These calculated values have been blurred a little, so none is exact.

In approximate r2SCAN+rVV10, the separation work associated with a Pt(110)/La₂O₂Te(103) stack (remark: this method failed a lab check: work of separation) is 2.60 J m-2.
The approximate r2SCAN+rVV10 ideal work of separation (W_sep) for La(111)/FeB-structured TiB(210) is about 2.7 J m-2.
For a V₂AlC(0001)/LiGa(111) stack, we find the approximate r2SCAN+rVV10 separation work to be 2.52 J m-2.
For Pt(001) on PtSi(011) (MnP structure) (remark: this method failed its lab check), the approximate r2SCAN+rVV10 ideal work of separation (W_sep) is 3.93 J m-2.
For reference, the approximate r2SCAN+rVV10 separation work for a ZrSiSe(001)/V₂AlC(0001) stack is about 2.66 J m-2.
For a ScAlN₂(100) [wurtzite (11-20)]/Ba₅Ta₄O₁₅(0001) stack, the separation work expected from approximate r2SCAN+rVV10 is 0.7 J m-2.
Question: For a NiAl(110)/MgAl₂Se₄(0001) stack (remark: this method failed a lab check: work of separation), what is the separation work in approximate r2SCAN+rVV10? Answer: 0.46 J m-2.
According to approximate r2SCAN+rVV10, the ideal work of separation (W_sep) for Co(0001) on LaInO3(001) (orthorhombic perovskite structure) (remark: this method failed a lab check: a work of adhesion's change between two substrates) equals 1.9 J m-2.
The approximate r2SCAN+rVV10 result for the separation work of a ThP(100)/PtAl(110) stack is 2.64 J m-2.
Going by approximate r2SCAN+rVV10, the separation work for a CrB(111)/Sm(0001) stack should be about 3.98 J m-2.
In this work, the separation work for a CaWO₄(001)/Bi₂Te₂Se(0001) stack at the approximate r2SCAN+rVV10 level is 0.65 J m-2.
Within approximate r2SCAN+rVV10, the separation work for a ZnO(101̄0)/As₂Te₃(100) stack comes to about 0.25 J m-2.
Estimated ideal work of separation (W_sep) for Rh(001)/Pd-terminated delafossite-structured PdCoO₂(0001) (approximate r2SCAN+rVV10): 3.9 J m-2.
Modelling a ZrPtGe(100)/YPt₂(100) stack with approximate r2SCAN+rVV10, one finds that the separation work is 3.78 J m-2.
Modelling Cd(0001)/matlockite-structured LaOBr(001) (remark: this method failed a lab check: a work of adhesion's change between two substrates) with approximate r2SCAN+rVV10, one finds that the ideal work of separation (W_sep) is about 0.1 J m-2.
Approximate r2SCAN+rVV10 puts the ideal work of separation (W_sep) for Cu₃Au(111)/anti-CdI2-structured Ta₂C(0001) at 4.5 J m-2.
The approximate r2SCAN+rVV10 value of the ideal work of separation (W_sep) for Tl(0001)/Mn5Si3-structured Ti₅Si₃(101̄0) is about 0.94 J m-2.
The approximate r2SCAN+rVV10 prediction for the separation work of a ScPd₃(100)/BaNbO₃(100) stack is about 2.2 J m-2.
